Bi2Cu2MgSr (space group P-4m2) by ML-r²SCAN+rVV10 → phonon free energy Fph(200 K) -12.3 meV per atom
O8V3W (space group R-3m) by ML-r²SCAN+U+rVV10 → phonon free energy Fph(200 K) 65.8 meV per atom
AlGa2O4 (space group C2/m) by ML-r2SCAN → phonon free energy Fph(200 K) 68.5 meV per atom
AsFeLiO4 (space group Pnma) by ML-r²SCAN+U → phonon free energy Fph(200 K) 59.5 meV per atom
O9S3Sc2 (space group P63/m) by ML-r2SCAN → phonon free energy Fph(200 K) 69.3 meV per atom
AlGd3HgO7 (space group P63) by ML-r2SCAN → phonon free energy Fph(200 K) 43.6 meV per atom
Au2Mg3MoOTe4 (space group P3m1) by ML-r2SCAN → phonon free energy Fph(200 K) -4.2 meV per atom
NbO11Tb2Te2V3 (space group Pnma) by ML-r²SCAN+rVV10 → phonon free energy Fph(200 K) 51.0 meV per atom
La2O4Sr (space group Fd-3m) by ML-r²SCAN+rVV10 → phonon free energy Fph(200 K) 28.4 meV per atom
BeF4Na2 (space group Pnma) by ML-r2SCAN → phonon free energy Fph(200 K) 49.1 meV per atom
N4Si2Ti (space group I-42d) by ML-r2SCAN → phonon free energy Fph(200 K) 98.8 meV per atom
BaI2 (space group P63mc) by ML-r²SCAN+rVV10 → phonon free energy Fph(200 K) -41.6 meV per atom
Bi2Sn3Te6 (space group R3m) by ML-r²SCAN+rVV10 → phonon free energy Fph(200 K) -31.3 meV per atom
LiO2Sc (space group P21/c) by ML-r2SCAN → phonon free energy Fph(200 K) 63.9 meV per atom
olivine-type I4Li2Zn by ML-r2SCAN → phonon free energy Fph(200 K) -18.9 meV per atom
Au9Ba5Ga3S17Y2 (space group Cmcm) by ML-r2SCAN → phonon free energy Fph(200 K) -0.5 meV per atom
AgNaSe3U (space group Cmcm) by ML-r²SCAN+rVV10 → phonon free energy Fph(200 K) -13.5 meV per atom
Ag2Lu4O12SrTa2 (space group Cc) by ML-r2SCAN → phonon free energy Fph(200 K) 37.6 meV per atom
Fr3MnCl5 (space group I4/mcm) by ML-r²SCAN+U+rVV10 → phonon free energy Fph(200 K) -26.3 meV per atom
Ba2Cu2HfS5 (space group C2/m) by ML-r2SCAN → phonon free energy Fph(200 K) 5.5 meV per atom
RbCuIF6 (space group P312) by ML-r2SCAN → phonon free energy Fph(200 K) 15.2 meV per atom
CuSe (space group P63/mmc) by ML-r2SCAN → phonon free energy Fph(200 K) -5.3 meV per atom
Ba7La6O18Ti (space group R-3) by ML-r2SCAN → phonon free energy Fph(200 K) 23.0 meV per atom
RbNbO(AsO4)Br (space group P4/nmm) by ML-r2SCAN → phonon free energy Fph(200 K) 40.2 meV per atom